Surrogate-model predictions for possibly hypothetical materials.

When In₂Sn₃Si₂ (P1̄, triclinic) is calculated with ML-DFT-r2SCAN, the localised surface plasmon Q factor (−ε1/ε2) for 633 nm light is 0.4.

We ran ML-r2SCAN+U shifted to the HSE06 gap on FrCdAlF₆ (Ima2, orthorhombic) and found that its real part of the refractive index for E ∥ c at 589 nm is 1.5.

We ran ML-r2SCAN+rVV10 on Ce₃AlS₆ (Cmc2₁, orthorhombic) and found that its stiffness matrix element C66 is 23 GPa.

We ran ML-r2SCAN+rVV10 on Ba₂PtBi₅ (I4mm, tetragonal) and found that its unscreened Drude ħω_p is 3.7 eV.

We ran ML-r2SCAN+rVV10 on KGeF₃ (P2₁/m, monoclinic) and found that its energy separation ΔE to the next valence band is 0.25 eV.

We ran ML-DFT-r2SCAN on La₃Al₄Zn₂Mo₆ (P4mm, tetragonal) and found that its E_coh (SOC) is 4.4 eV/atom.

When W₄SeSO₆ (P3̄1m, trigonal) (calculated at 300 K) is calculated with ML-r2SCAN+rVV10, the phonon thermal diffusivity is 17 mm²/s.

We ran ML-DFT-r2SCAN on CaSrZn2Cl8 (I-4) and found that its maximum e31,f of a clamped film is 0.12 C m⁻².